formula & symmetry & functional & adsorption energy of H by RPBE [eV] \\
\hline
(11$\bar{2}$0) Bi$_4$SiSe$_7$ surface & P$\bar{3}$m1, No. 164 & ML-RPBE & 0.28 \\